Estimates from a network trained on simulations (not first-principles results).

| Compound | Space group | Functional | Shear modulus G [GPa] |
|---|---|---|---|
| Al2O7Pd2 | P2/m | ML-r2SCAN | 95 |
| CoCu | Pmma | ML-PBEsol | 77 |
| F5OP2 | C2/m | ML-r2SCAN | 6 |
| MgZnTe2 | Cm | ML-r2SCAN | 18 |
| N2TaV | P63/mmc | ML-r2SCAN | 202 |
| bismuth phosphide | Fm-3m | ML-r2SCAN+rVV10 | 49 |
| As2Cs2S6Sn | P-3m1 | ML-r2SCAN+rVV10 | 16 |
| CoPt7Ge2 | I4/mmm | ML-r2SCAN | 69 |
| Er2S5Zr | Pbam | ML-r2SCAN+rVV10 | 50 |
| ordered InTe0.5S1.5 | Pm | ML-r2SCAN+rVV10 | 18 |
| Ba4NiRuMg2 | P-6m2 | ML-r2SCAN+rVV10 | 5 |
| AlF9GaV | P21/m | ML-r2SCAN+U | 47 |